Machine-learning estimates, not calculations

Q: What does ML-predicted HSE06 give for Lu on Hf's site next to interstitial O in monoclinic HfO2?
A: The binding energy (positive if they attract) (Lu_Hf(0) + O_i(+2) → Lu_Hf–O_i(+2)) is 0.68 eV.

Task: estimate the estimated HSE06 result for the nearest-neighbour pair of Cr at an interstitial site and the Ge_Ga substitutional defect in wurtzite GaN [P63mc].
Answer: neutral complex dissociation energy 0.2 eV

Q: What does ML-estimated HSE06 give for an extra H atom between lattice sites immediately neighbouring La on the Zn sublattice in ZnTe [F-43m]?
A: The fixed-charge binding energy for La_Zn(+1) + H_i(-1) → La_Zn–H_i(0) is 0.63 eV.

Task: estimate the ML-estimated HSE06 result for the Sn_Ge-F_i pair in Ge-I.
Answer: binding energy (positive if they attract) (between neutral defects) -0.01 eV

Q: What does ML-estimated HSE06 give for B on Sc's site next to N on O's site in cubic Sc2O3 [Ia-3]?
A: The binding energy of the pair in charge state +5 is 2.13 eV.

Q: What does ML-HSE06 give for a silicon atom occupying an oxygen site beside substitutional iodine on the oxygen sublattice in monoclinic ZrO2 [P21/c]?
A: The binding energy (positive if they attract) (I_O(+1) + Si_O(0) → I_O–Si_O(+1)) is 1 eV.

Q: What does ML-HSE06 give for the C interstitial next to one F atom in an interstitial position in SiGe, ordered as zinc blende (the real alloy is random)?
A: The complex binding energy, C_i(0) + F_i(-1) → C_i–F_i(-1) is 0.88 eV.

Task: estimate the surrogate HSE06 result for Be on Al's site next to Sr on Al's site in wurtzite AlN.
Answer: binding energy (positive if they attract) (Be_Al(0) + Sr_Al(+2) → Be_Al–Sr_Al(+2)) 1.02 eV